These calculated values have been blurred a little, so none is exact.

Approximate r²SCAN predicts the lowest obtained energy ΔE$_{min}$ at 4.16 Å defect spacing and charge 0, measured from the closest-pair configuration for N on O's site next to Zr on Sc's site in cubic Sc2O3 (Ia-3) to be about 0.53 eV.
Approximate HSE06 migration barrier for 3D diffusion for Zn migration by the vacancy mechanism in BAs (F-43m, zinc-blende, on B's site, paired with a vacancy of B, charge -4) (remark: The guest and the vacancy have formal charges of one sign, so they may repel, and be kept together only by the definition; In r2SCAN a form with the empty site further from the guest, or the host further rearranged, lies up to 0.2 eV below the lowest compact form; The r2SCAN search in 216 sites also met a path whose top is at only about 3.1 eV): about 4.2 eV.
For the pair binding energy (isolated defects minus complex) for V$_\text{N}^{0}$ + H$_\text{i}^{-}$ -> (V$_\text{N}$-H$_\text{i}$)$^{-}$ of a defect pair of a nitrogen-site vacancy and a hydrogen interstitial defect in cubic boron nitride (BN) (F$\bar{4}$3m) (remark: v_N–H_i(-1) can rearrange into a lower defect; v_N–H_i can rearrange into a lower defect; v_N can rearrange into a lower defect), approximate HSE06 yields 4.2 eV.
In the approximate r²SCAN description of Li in Ag at 500 K, the E$_{seg}$ at the most stable site is about -0.2 eV.
If you need the interfacial work of separation for bcc molybdenum(110) grown on orthorhombic aluminum tantalate (010) (remark: this method failed a lab check: work of separation), approximate r²SCAN+rVV10 gives 1.59 J m-2.
Approximate HSE06 predicts the metastable (0/-) level's depth below the conduction band minimum for Al on Hf's site next to Sc on Hf's site in HfZrO4 (Pc, an ordered alloy) (remark: the host may rearrange around Al_Hf–Sc_Hf(0)) to be about 3.68 eV.
With approximate r²SCAN (VASP, relaxed), the change in electron Schottky barrier height for the boron impurity occupying germanium site 3 in plane 3, surrounded by 2 Ge and 2 Si, at an amorphous Ti$_{0.50}$(Si,Ge)0.50 contact on Si$_{0.5}$Ge$_{0.5}$ (sample 3) is 0.40 eV.
System: a defect pair of a substitutional aluminum impurity at the silicon site and a substitutional nitrogen impurity at the carbon site in 3C-carborundum (F$\bar{4}$3m) (remark: Al_Si(0) may not be converged); functional: approximate HSE06; pair binding energy (isolated defects minus complex) for neutral defects: about 3.32 eV.
The short answer is that the approximate r²SCAN site energy inside Si$_{0.5}$Ge$_{0.5}$ with respect to that inside Si for the Si$_{0.5}$Ge$_{0.5}$/Si(001) heterojunction with H incorporated interstitially at the interface (sheet concentration of 1.69×10¹⁴ atoms/cm²) (remark: the alloy is an ordered stand-in) is 0.15 eV.
